Values estimated by a neural network for materials that may not exist:

At the ML-r²SCAN with HSE06 band edges level, H$_{i}$ in InAl$_2$S$_4$ in P4/nnc (at the chemical potential limit most favorable to the defect) (remark: further charges may be stable) shows a defect formation energy at mid-gap of 1.39 eV.

According to ML-r²SCAN with HSE06 band edges, Na vacancy in Na2CuP in Pnma (in the growth that favours it most) (remark: further charges may be stable) has a defect formation energy at mid-gap of 0.62 eV.

At the ML model of the study of a defect (r²SCAN, against HSE06's band edges) level, Sb$_{S}$ in Ag$_2$ZnIn$_2$S$_5$ in Cm (remark: further charges may be stable) shows a defect formation energy at mid-gap under the most favorable growth conditions of 1.29 eV.

At the ML-r²SCAN+rVV10 with HSE06 band edges level, Si$_{S}$ in GaS (gallium monosulfide) in R$\bar{3}$m (at the chemical potential limit most favorable to the defect) (remark: further charges may be stable) shows a defect formation energy at mid-gap of 2.08 eV.

At the ML-r²SCAN with HSE06 band edges level, V$_{F}$ in ZnSeF in C2 (at the chemical potential limit most favorable to the defect) (remark: further charges may be stable) shows a defect formation energy at mid-gap of 0.92 eV.

According to ML-r²SCAN with HSE06 band edges, N on O's site in LaEr4Bi3O12 in P21/m (in the growth that favours it most) (remark: further charges may be stable) has a defect formation energy at mid-gap of 3.00 eV.

According to ML-r²SCAN with HSE06 band edges, O$_{i}$ in MgF$_2$ (magnesium difluoride) in P4$_2$/mnm (at the chemical potential limit most favorable to the defect) (remark: further charges may be stable) has a defect formation energy at mid-gap of 4.09 eV.

According to ML-r²SCAN with HSE06 band edges, V$_{F}$ in BeAl$_2$Si$_2$O$_7$F$_2$ in P$\bar{1}$ (at the chemical potential limit most favorable to the defect) (remark: further charges may be stable) has a defect formation energy at mid-gap of 1.01 eV.

According to ML-r²SCAN+rVV10 with HSE06 band edges, Li$_{Mg}$ in MgZnSn$_2$As$_4$ in I$\bar{4}$ (at the chemical potential limit most favorable to the defect) (remark: further charges may be stable) has a defect formation energy at mid-gap of 0.50 eV.

According to ML-r²SCAN with HSE06 band edges, Li vacancy in Li2CrAg2SO8 in P1 (in the growth that favours it most) (remark: further charges may be stable) has a defect formation energy at mid-gap of 0.40 eV.

According to an ML model of the study of a defect (r²SCAN+rVV10, against HSE06's band edges), interstitial Si in MgHg2S3 in Imm2 (remark: further charges may be stable) has a defect formation energy at mid-gap under the most favorable growth conditions of 1.31 eV.

According to an ML model of the study of a defect (r²SCAN+rVV10, against HSE06's band edges), interstitial aluminum in MgLi$_2$SiTe$_3$Se in Pc, No. 7 (remark: further charges may be stable) has a defect formation energy at mid-gap under the most favorable growth conditions of 2.79 eV.

According to an ML model of the study of a defect (r²SCAN, against HSE06's band edges), Fe$_{Mg}$ in zinc blende magnesium monoxide (remark: further charges may be stable) has a defect formation energy at mid-gap under the most favorable growth conditions of 0.00 eV.

According to ML-r²SCAN with HSE06 band edges, Lu on Ba's site in BaLu2O4 in Pnma (in the growth that favours it most) (remark: further charges may be stable) has a defect formation energy at mid-gap of -0.18 eV.

According to ML-r²SCAN with HSE06 band edges, Fe$_{Sb}$ in NaSbS$_2$ (sodium metathioantimonite) in C2/c (at the chemical potential limit most favorable to the defect) (remark: further charges may be stable) has a defect formation energy at mid-gap of 0.42 eV.